film of crystalline Hf$_{3}$Ni on a-Al$_{2}$O$_{3}$; ML-DFT-r2SCAN (remark: a learned potential made the glass); work of separation W$_{sep}$ without relaxation: 4.04 J m-2
film of Cr on a-HfSiO$_{4}$; ML-DFT-r2SCAN (remark: a learned potential made the glass); work of separation W$_{sep}$ without relaxation: 1.92 J m-2
Sr3Zn on amorphous ZrO2; ML-DFT-r2SCAN (remark: a learned potential made the glass); work of separation W$_{sep}$ without relaxation: 3.01 J m-2
film of La$_{3}$Tl on a-HfSiO$_{4}$, with 7 O/nm² at the interface; ML-DFT-r2SCAN (remark: a learned potential made the glass); work of separation W$_{sep}$ without relaxation: 2.61 J m-2
film of Co$_{3}$Ni on a-SiO$_{2}$; ML-DFT-r2SCAN (remark: a learned potential made the glass); work of separation W$_{sep}$ without relaxation: 0.91 J m-2
film of VCr on a-HfSiO$_{4}$; ML-DFT-r2SCAN (remark: a learned potential made the glass); work of separation W$_{sep}$ without relaxation: 2.08 J m-2
film of crystalline TiTc on a-ZrO$_{2}$, with 2 O/nm² at the interface; ML-DFT-r2SCAN (remark: a learned potential made the glass); work of separation W$_{sep}$ without relaxation: 3.90 J m-2
film of Au$_{3}$Pt on a-Al$_{2}$O$_{3}$, with 7 O/nm² at the interface; ML-DFT-r2SCAN (remark: a learned potential made the glass); work of separation W$_{sep}$ without relaxation: 2.02 J m-2
film of Hf$_{3}$Cu on a-HfO$_{2}$; ML-DFT-r2SCAN (remark: a learned potential made the glass); work of separation W$_{sep}$ without relaxation: 3.70 J m-2
Ti3Sb on amorphous HfO2 with 4.5 O/nm² between them; ML-DFT-r2SCAN (remark: a learned potential made the glass); work of separation W$_{sep}$ without relaxation: 3.38 J m-2
film of Pt$_{3}$Hf on a-HfSiO$_{4}$; ML-DFT-r2SCAN (remark: a learned potential made the glass); work of separation W$_{sep}$ without relaxation: 1.22 J m-2
film of IrZn on a-HfO$_{2}$; ML-DFT-r2SCAN (remark: a learned potential made the glass); work of separation W$_{sep}$ without relaxation: 1.48 J m-2
film of largely disordered MoPb on a-HfSiO$_{4}$, with 7 O/nm² at the interface; ML-DFT-r2SCAN (remark: a learned potential made the glass); work of separation W$_{sep}$ without relaxation: 1.41 J m-2
film of GaPt on a-SiO$_{2}$; ML-DFT-r2SCAN (remark: a learned potential made the glass); work of separation W$_{sep}$ without relaxation: 0.18 J m-2
film of Bi$_{3}$Ir on a-HfSiO$_{4}$; ML-DFT-r2SCAN (remark: a learned potential made the glass); work of separation W$_{sep}$ without relaxation: 0.14 J m-2
film of WPb on a-HfO$_{2}$, with 2 O/nm² at the interface; ML-DFT-r2SCAN (remark: a learned potential made the glass); work of separation W$_{sep}$ without relaxation: 1.23 J m-2
film of largely disordered HfV on a-HfO$_{2}$, with 7 O/nm² at the interface; ML-DFT-r2SCAN (remark: a learned potential made the glass); work of separation W$_{sep}$ without relaxation: 3.29 J m-2
film of NV on a-Al$_{2}$O$_{3}$; ML-DFT-r2SCAN (remark: a learned potential made the glass); work of separation W$_{sep}$ without relaxation: 1.39 J m-2
film of crystalline MoScN$_{2}$ on a-ZrO$_{2}$; ML-DFT-r2SCAN (remark: a learned potential made the glass); work of separation W$_{sep}$ without relaxation: 2.20 J m-2
film of crystalline Hf$_{3}$TaN$_{4}$ on a-ZrO$_{2}$; ML-DFT-r2SCAN (remark: a learned potential made the glass); work of separation W$_{sep}$ without relaxation: 1.61 J m-2
film of crystalline MoTiC$_{2}$ on a-ZrO$_{2}$; ML-DFT-r2SCAN (remark: a learned potential made the glass); work of separation W$_{sep}$ without relaxation: 1.48 J m-2
crystalline Hf3Sr on amorphous Al2O3 with 4.5 O/nm² between them; ML-DFT-r2SCAN (remark: a learned potential made the glass); work of separation W$_{sep}$ without relaxation: 2.93 J m-2
film of HfTl on a-HfO$_{2}$, with 7 O/nm² at the interface; ML-DFT-r2SCAN (remark: a learned potential made the glass); work of separation W$_{sep}$ without relaxation: 3.73 J m-2
film of Tl$_{3}$Zr on a-Al$_{2}$O$_{3}$, with 2 O/nm² at the interface; ML-DFT-r2SCAN (remark: a learned potential made the glass); work of separation W$_{sep}$ without relaxation: 1.51 J m-2